ML-r²SCAN predicts that Re3Sr5O15Br (P63cm, hexagonal) has a hole mass (in the ab plane) of 22.9 m_e.

ML-r2SCAN+rVV10 gives Cu3MgCs9Fr3H20 (I4/mcm, tetragonal) a hole mass (in the ab plane) of 1.62 m_e.

ML-r2SCAN+U predicts that SnGeMoO6 (P-31c, trigonal) has a hole mass (in the ab plane) of 5.1 m_e.

ML-r2SCAN+U+rVV10 predicts that UInNaCl6 (P-31c, trigonal) has a hole mass (in the ab plane) of 2.09 m_e.

ML-r2SCAN+rVV10 predicts that CeMgI6 (P-31m) has a hole mass (in the ab plane) of 1.81 m_e.

ML-r²SCAN predicts that Ga2CuSbS2 (I-4m2, tetragonal) has a hole mass (in the ab plane) of 0.46 m_e.

ML-r2SCAN+rVV10 predicts that GeSe (germanium(II) selenide) (P4/nmm, tetragonal) has a hole mass (in the ab plane) of 0.135 m_e.

ML-r²SCAN gives YAgSeS (R-3m) a hole mass (in the ab plane) of 0.96 m_e.

ML-r²SCAN gives K2RuO6H6 (R-3, rhombohedral) a hole mass (in the ab plane) of 16.6 m_e.

ML-r2SCAN+rVV10 predicts that Zr3TeI7 (P3m1, trigonal) has a hole mass (in the ab plane) of 4.5 m_e.

ML-r²SCAN predicts that Na2O (sodium monoxide) (P42/mnm, tetragonal) has a hole mass (in the ab plane) of 6.2 m_e.

ML-r2SCAN+rVV10 predicts that Mg2NaKSb2 (P4mm, tetragonal) has a hole mass (in the ab plane) of 0.42 m_e.